Estimates, from a fitted model

ML-estimated C11 [gigapascals]
NiCo5Ru4 (Im-3m): 340
pyrochlore La2Ir2O7: 280
Ru5Si2: 400
MoSV: 260
CsMgF3: 80
Ga4Pd: 130
CdN2: 90
KNaSeO4: 58
Fe0.09Ni0.91: 270
Co0.87Zn0.13O: 260
BiTe0.7O0.3I (P3m1): 54
Ta3Al2Se6: 110
CsZnF3: 80
K3Sc2As3: 54
AgRhS2: 140
AlPd3: 230
Ba7Eu3Cl22I: 49
Cl3CsZn: 25
Nd2Ge2O7: 210
F2: 6.3
K3HCr2O8: 44
EuTi0.88Nb0.12O3: 310
MgAg3Hg: 100
PbMg0.78Nb0.22O3: 190
RbSb2Te2I2Br: 31
NiCuCo: 240
BaMg2Al2Si3: 120
Dy2Pb2O7: 280
LaCu: 65
Fe0.52Ni0.48: 250
SbTl3Se3: 31
NbSn3: 140